Machine-learning estimates, not calculations

Calculations on Cu3Au-type HfIr3 (100) on a B1 NdTe (100) substrate with surrogate r²SCAN+rVV10 yield a work per unit area to separate the interface into two free surfaces of 3.16 J/m2.
Calculations on CsCl-type ErMg (100) on a GdFeO3-type SrRuO3 (010) substrate with surrogate r²SCAN+rVV10 yield a work per unit area to separate the interface into two free surfaces of 5.31 J/m2.
Calculations on Sb(0001) on NaF(001) (rock salt structure) with surrogate r²SCAN+rVV10 (remark: this method failed a lab check: a work of adhesion's change between two substrates) yield a reversible work per unit area to separate the interface into two free surfaces of 0.19 J/m2.
With surrogate r²SCAN+rVV10, we obtain for Fm-3m Ir(111) on I-42d CuInS2(101) (remark: this method failed a lab check: work of separation) a work per unit area to separate the interface into two free surfaces of 2 J/m2.
Calculations on face-centered cubic Th (110) on an orthorhombic GeF2 (101) substrate with surrogate r²SCAN+rVV10 (remark: this method failed a lab check: work of separation) yield a work per unit area to separate the interface into two free surfaces of 3.17 J/m2.
With surrogate r²SCAN+rVV10, we obtain for Fm-3m NaBr(100) on I41/a SrMoO4(001) a work per unit area to separate the interface into two free surfaces of 0.31 J/m2.
With surrogate r²SCAN+rVV10, we obtain for Sc(0001) on Sn-ended Zr2SnC(0001) (211 MAX structure) (remark: this method has passed no lab check, and failed one on pairs that react) a reversible work per unit area to separate the interface into two free surfaces of 3.35 J/m2.
Calculations on Fm-3m NaBr(100) on Fm-3m LiCl(100) with surrogate r²SCAN+rVV10 yield a work per unit area to separate the interface into two free surfaces of 0.2 J/m2.
Calculations on CuAu-type NbIr (110) on a tetragonal CdZnTe2 (001) [zincblende (100)] substrate with surrogate r²SCAN+rVV10 (remark: this method failed a lab check: work of separation) yield a work per unit area to separate the interface into two free surfaces of 1.98 J/m2.
With surrogate r²SCAN+rVV10, we obtain for F-43m ScNiSb(110) on P2/c MgWO4(110) a work per unit area to separate the interface into two free surfaces of 1.02 J/m2.
With surrogate r²SCAN+rVV10, we obtain for orthorhombic Cu2SnTe3 (010) on a CsCl-type TbMg (100) substrate a work per unit area to separate the interface into two free surfaces of 2.45 J/m2.
Calculations on the B-terminated aluminium diboride-type MgB2 (10−14)/Ca (111) interface with surrogate r²SCAN+rVV10 (remark: this method has passed no lab check, and failed one on pairs that react) yield a reversible work per unit area to separate the interface into two free surfaces of 1.99 J/m2.
With surrogate r²SCAN+rVV10, we obtain for Fm-3m LaH2(110) on C2/m Ga2O3(100) (remark: this method failed a lab check: work of separation) a work per unit area to separate the interface into two free surfaces of 1.13 J/m2.
With surrogate r²SCAN+rVV10, we obtain for orthorhombic CuSe2 (001) on a tetragonal Hf3Si2 (111) substrate a work per unit area to separate the interface into two free surfaces of 3.77 J/m2.
Calculations on cubic PmPo (100) on a hexagonal BaAg5 (10-10) substrate with surrogate r²SCAN+rVV10 yield a work per unit area to separate the interface into two free surfaces of 1.23 J/m2.
With surrogate r²SCAN+rVV10, we obtain for α-Ga (111) on a tetragonal CuGaTe2 (110) substrate (remark: this method failed a lab check: work of separation) a work per unit area to separate the interface into two free surfaces of 0.89 J/m2.
With surrogate r²SCAN+rVV10, we obtain for MgCu2-type HfMo2 (100) on a body-centered cubic V (110) substrate a work per unit area to separate the interface into two free surfaces of 4.98 J/m2.
With surrogate r²SCAN+rVV10, we obtain for orthorhombic TiGe2 (111) on a tetragonal CuAl2 (101) substrate a work per unit area to separate the interface into two free surfaces of 2.3 J/m2.
With surrogate r²SCAN+rVV10, we obtain for tetragonal Zr2Ni (101) on a cubic SnF3 (110) substrate (remark: this method failed a lab check: work of separation) a work per unit area to separate the interface into two free surfaces of 2.88 J/m2.
Calculations on body-centered cubic Nb (111) on a hexagonal SrIn2P2 (0001) substrate with surrogate r²SCAN+rVV10 (remark: this method failed a lab check: work of separation) yield a work per unit area to separate the interface into two free surfaces of 2.91 J/m2.
With surrogate r²SCAN+rVV10, we obtain for Fd-3m Si(111) on R-3m SrCN2(11-20) a work per unit area to separate the interface into two free surfaces of 1.39 J/m2.
With surrogate r²SCAN+rVV10, we obtain for tetragonal Nb5Te4 (110) on a D8m W5Si3 (101) substrate a work per unit area to separate the interface into two free surfaces of 1.85 J/m2.
With surrogate r²SCAN+rVV10, we obtain for cubic TiIr3 (110) on a rhombohedral LaAlO3 (10-14) substrate (remark: this method failed a lab check: work of separation) a work per unit area to separate the interface into two free surfaces of 2.17 J/m2.
With surrogate r²SCAN+rVV10, we obtain for P-6m2 TaN(10-11) on I4/mcm CsN3(110) (remark: this method failed a lab check: work of separation) a work per unit area to separate the interface into two free surfaces of 0.93 J/m2.